Surrogate-model predictions

ML-estimated HSE06 run on cubic Y2O3 (space group Ia-3), Si atom occupying an O site beside substitutional I on the O sublattice (remark: shallow levels aren't counted) finished: E(+5/+3) − E_VBM = 2.26 eV
estimated HSE06 run on cuprite (Cu2O), Si_O-Li_i complex (remark: shallow levels aren't counted) finished: +1/0 thermodynamic level (from VBM) = 1.81 eV